# Surrogate-model predictions for possibly hypothetical materials (not simulated directly)

formula; space group; system; theory; remark; result
TiSn2S6; C2/m; -; ML-HSE; -; electronic permittivity 7.94
MgFe2SiC; P4/mmm; -; ML-r²SCAN; -; formation energy 0.03 eV/atom
cubic Sc4C3(110) grown on rhombohedral LaAlO3(10-14); -; -; ML-r2SCAN+rVV10; this method failed a lab check; work of separation 2.29 J/m²
Al2Rh3Cd; P-3m1; -; ML-r²SCAN; -; shear modulus 99 GPa
junction between InGaSb (In content 12.5%) and In0.25Al0.75As0.3125Sb0.6875, strained to GaSb (001); -; -; ML-HSE06 + spin-orbit coupling; this method failed a lab check; electron barrier from the first layer into the second 0.45 eV
KScO2; R-3m; (10-14) surface; an ML model of the study of adsorption in HSE06 (starting from r2SCAN's structures); -; adsorption energy of O by HSE06 2.61 eV
MnTi6Ge; R3m; (11-20) facet; ML-r²SCAN; -; work function 3.93 eV
ZnSiAs2; I-42d; C_As; ML-r2SCAN with HSE06 band edges; further charges may be stable; transition level above valence band (0/-1) 0.02 eV
carbon in molybdenum at 400 K; -; -; ML-r²SCAN; -; free energy of segregation to grain boundaries -2.27 eV
SrSb2Te4; C2/m; neutral Va_Sb, Sb-rich growth conditions; ML-r2SCAN+rVV10; -; formation energy 1.76 eV
AgLuP2Se6 (2L); -; -; ML-r2SCAN+rVV10; this method failed a lab check; work of separation 0.259 J/m²
RuGdO3; Pnma; -; ML-r2SCAN, quasi-harmonic to first order; -; mean linear thermal expansion at 300 K by r2SCAN 6.5 10⁻⁶/K